Predictions of a model fitted to DFT for materials that may not exist (not first-principles results):

F7NO3Se2 (130) in #63, from the bulk band edges; ML-HSE06 hybrid DFT; ionisation energy 9.5 eV
C15H17AuBrN5 (100) in #2, from the bulk band edges; ML-HSE06 hybrid DFT; ionisation energy 6.1 eV
BaF6Te (-221) in #2, from the bulk band edges; ML-HSE06 hybrid DFT; ionisation energy 7.8 eV
Nb4O15Sm2Ti (101) in #62, from the bulk band edges; ML-HSE06 hybrid DFT (remark: 4f levels left out); ionisation energy 7.9 eV
Cl6ZnZr (10-12) in #163, from the bulk band edges; ML-HSE06 hybrid DFT; ionisation energy 8.9 eV
CuGaGeS4 in I-4, (100) surface, from the bulk band edges; ML-r2SCAN meta-GGA; ionisation energy 6.3 eV
F6IrPd (0001) in #148, from the bulk band edges; ML-HSE06 hybrid DFT; ionisation energy 8.8 eV
AgF13Sb4 (100) in #82, from the bulk band edges; ML-HSE06 hybrid DFT; ionisation energy 7.9 eV
CdGeHfO5 (100) in #15, from the bulk band edges; ML-r2SCAN meta-GGA; ionisation energy 7.2 eV
O2Te (110) in #15, from the bulk band edges; ML-HSE06 hybrid DFT; ionisation energy 6.2 eV
Ba2Cu2O5 (010) in #33, from the bulk band edges; ML-HSE06 hybrid DFT; ionisation energy 5.1 eV
Ca3Mg2Mn2Sb4 (0001) in #164, from the bulk band edges; ML-HSE06 hybrid DFT; ionisation energy 3.4 eV
K3FeSe3 in P21/c, (10-1) surface, from the bulk band edges; ML-HSE06 hybrid DFT; ionisation energy 4.1 eV
AlNbO4 (110) in #60, from the bulk band edges; ML-HSE06 hybrid DFT; ionisation energy 8.3 eV
LaOS (100) in #64, from the bulk band edges; ML-HSE06 hybrid DFT; ionisation energy 5.9 eV
Cs2GaSe4 (110) in #12, from the bulk band edges; ML-HSE06 hybrid DFT; ionisation energy 4.5 eV